# Neural-network predictions (not first-principles results)

| Crystal | Method | Remark | Unrelaxed work of separation [J/m²] |
|---|---|---|---|
| crystalline CoAlN₂ deposited on amorphous hafnium silicate, with 4.5 O/nm² at the interface | ML-DFT (r2SCAN) | a learned potential made the glass | 2.43 |
| AgNi on amorphous ZrO2 | ML-DFT (r2SCAN) | a learned potential made the glass | 0.72 |
| SbZr deposited on amorphous alumina | ML-DFT (r2SCAN) | a learned potential made the glass | 0.89 |
| crystalline V3WC4 on amorphous HfO2 | ML-DFT (r2SCAN) | a learned potential made the glass | 1.31 |
| Zn₃V deposited on amorphous alumina, with 2 O/nm² at the interface | ML-DFT (r2SCAN) | a learned potential made the glass | 1.53 |
| crystalline Zr₃Ta deposited on amorphous zirconia, with 2 O/nm² at the interface | ML-DFT (r2SCAN) | a learned potential made the glass | 4.14 |
| crystalline IrNi deposited on amorphous hafnium oxide | ML-DFT (r2SCAN) | a learned potential made the glass | 1.56 |
| crystalline NbAlN₂ deposited on amorphous silica | ML-DFT (r2SCAN) | a learned potential made the glass | 1.80 |
| TiTl deposited on amorphous silica | ML-DFT (r2SCAN) | a learned potential made the glass | 0.27 |
| Lu₃Si deposited on amorphous zirconia | ML-DFT (r2SCAN) | a learned potential made the glass | 4.55 |
| crystalline OsTi deposited on amorphous alumina, with 7 O/nm² at the interface | ML-DFT (r2SCAN) | a learned potential made the glass | 2.82 |
| Ni₃Mo deposited on amorphous silica | ML-DFT (r2SCAN) | a learned potential made the glass | 0.72 |
| Ni3Mg on amorphous HfO2 | ML-DFT (r2SCAN) | a learned potential made the glass | 2.41 |
| crystalline HfWC2 on amorphous ZrO2 | ML-DFT (r2SCAN) | a learned potential made the glass | 2.20 |
| Y₃Zr deposited on amorphous alumina, with 7 O/nm² at the interface | ML-DFT (r2SCAN) | a learned potential made the glass | 2.95 |
| crystalline Ru₃Hf deposited on amorphous zirconia, with 2 O/nm² at the interface | ML-DFT (r2SCAN) | a learned potential made the glass | 3.70 |
| zirconium monosilicide deposited on amorphous hafnium oxide, with 7 O/nm² at the interface | ML-DFT (r2SCAN) | a learned potential made the glass | 3.12 |
| SbY on amorphous SiO2 | ML-DFT (r2SCAN) | a learned potential made the glass | 0.97 |
| Re₃Al deposited on amorphous alumina | ML-DFT (r2SCAN) | a learned potential made the glass | 2.05 |
| Hf₃Pt deposited on amorphous zirconia | ML-DFT (r2SCAN) | a learned potential made the glass | 4.26 |
| Sr₃Au deposited on amorphous zirconia, with 4.5 O/nm² at the interface | ML-DFT (r2SCAN) | a learned potential made the glass | 3.05 |
| OsW deposited on amorphous alumina | ML-DFT (r2SCAN) | a learned potential made the glass | 2.37 |
| CoSc deposited on amorphous alumina, with 7 O/nm² at the interface | ML-DFT (r2SCAN) | a learned potential made the glass | 2.82 |
| InOs deposited on amorphous hafnium oxide | ML-DFT (r2SCAN) | a learned potential made the glass | 0.51 |